Calculated results with some random noise added

1. 4H-silicon carbide in P63mc, N substituting for C next to B substituting for C (NC–BC): approximate HSE06 hybrid DFT pairing energy (neutral defects, energy cost of separating the pair) 3.05 eV
2. monoclinic HZO in Pc, H at an interstitial site next to Al substituting for Hf (H(i)–Al(Hf)), ordered alloy phase: approximate HSE06 hybrid DFT pairing energy (n-type limit, EF = Ec, energy cost of separating the pair) 0.04 eV
3. α-alumina, N substituting for O next to Ca substituting for Al (NO–CaAl): approximate HSE06 hybrid DFT (remark: Ca_Al–N_O(+4) can rearrange into a lower defect; Ca_Al–N_O(+4) may not be converged; the host may rearrange around Ca_Al–N_O(+4)) pairing energy ((Ca(Al)–N(O))^{4+} from Ca(Al)^{1+} + N(O)^{3+}, energy cost of separating the pair) 2.08 eV
4. anatase TiO2 in I41/amd, F on O's site next to F on O's site: approximate HSE06 hybrid DFT pairing energy (neutral defects, energy cost of separating the pair) 0.05 eV
5. monoclinic gallium oxide, Li substituting for Ga next to Li substituting for Ga (LiGa–LiGa): approximate HSE06 hybrid DFT pairing energy ((Li(Ga)–Li(Ga))^{0} from Li(Ga)^{0} + Li(Ga)^{0}, energy cost of separating the pair) 2.33 eV
6. wurtzite gallium nitride in P63mc, Si substituting for Ga next to P substituting for N (SiGa–PN): approximate HSE06 hybrid DFT pairing energy (EF = Ev + Eg/2, energy cost of separating the pair) -0.06 eV
7. diamond-cubic germanium, substitutional Ga impurity next to a substitutional Al impurity (GaGe–AlGe): approximate HSE06 hybrid DFT (remark: Al_Ge–Ga_Ge(0) may not be converged) pairing energy (neutral defects, energy cost of separating the pair) -0.35 eV
8. monoclinic ZrO2 in P21/c, Ga on Zr's site next to interstitial F: approximate HSE06 hybrid DFT (remark: Ga_Zr–F_i(+1) can rearrange into a lower defect; a lower state of Ga_Zr–F_i(+1) may be missing; F_i(+1) can rearrange into a lower defect; F_i can rearrange into a lower defect) pairing energy ((Ga(Zr)–F(i))^{1+} from Ga(Zr)^{0} + F(i)^{1+}, energy cost of separating the pair) 2.2 eV
9. diamond cubic silicon, vacancy next to a substitutional B impurity (VSi–BSi): approximate HSE06 hybrid DFT pairing energy ((B(Si)–V(Si))^{0} from B(Si)^{1-} + V(Si)^{1+}, energy cost of separating the pair) 0.28 eV
10. monoclinic hafnium oxide, Cu at an interstitial site next to Ba substituting for Hf (Cu(i)–Ba(Hf)): approximate HSE06 hybrid DFT (remark: the host may rearrange around Ba_Hf(0)) pairing energy ((Ba(Hf)–Cu(i))^{2+} from Ba(Hf)^{0} + Cu(i)^{2+}, energy cost of separating the pair) -0.1 eV
11. c-boron nitride, H at an interstitial site next to C substituting for B (H(i)–C(B)): approximate HSE06 hybrid DFT pairing energy ((C(B)–H(i))^{2+} from C(B)^{1+} + H(i)^{1+}, energy cost of separating the pair) -0.85 eV
12. rhombohedral perovskite lanthanum aluminate, vacancy on the O sublattice next to a vacancy on the O sublattice (VO–VO): approximate HSE06 hybrid DFT pairing energy ((V(O)–V(O))^{4+} from V(O)^{2+} + V(O)^{2+}, energy cost of separating the pair) -0.6 eV